Surrogate-model predictions for known or invented materials (not first-principles results).

Crystal & Space group & Theory & Interband ε_2 at 2 eV \\
\hline
Sc2VTi3 & Cmmm & ML-r²SCAN & 18.7 \\
LaGa₂In₄ & Cmmm & ML-r²SCAN & 26.8 \\
Cr₄GaFe₄Pd₅ & P-6m2 & ML-r²SCAN & 23.9 \\
Mn2Fe3B2 & I41/amd & ML-r²SCAN & 23.3 \\
LuCo₉Cu₉Se₂₅ & R-3m & ML-r²SCAN & 15.7 \\
Pu2BTe & R-3m & ML-r²SCAN & 11.5 \\
Ba₄PdZn₃ & Pmm2 & ML-r²SCAN & 9.6 \\
NiAuSn₂ & P-3m1 & ML-r²SCAN & 21.3 \\
RhCuP & P4/nmm & ML-r²SCAN & 15.3 \\
Sc2Tl3InBi & I4/mmm & ML-r2SCAN+rVV10 & 21.6 \\
CuGa₅O₈ & F-43m & ML-r²SCAN & 0.485 \\
CaLa₂Ag₉ & R-3m & ML-r²SCAN & 10.5 \\
La6As3TeS2 & C2/m & ML-r²SCAN & 1.61 \\
Y₆Nb₆Ni₂₇Ir₁₀Au₃ & P4/mmm & ML-r²SCAN & 30.9 \\
Y₄TaGa₁₂ & Im-3m & ML-r²SCAN & 26.0 \\
Nb₂Mn₃Al & P4/mmm & ML-r²SCAN & 24.2 \\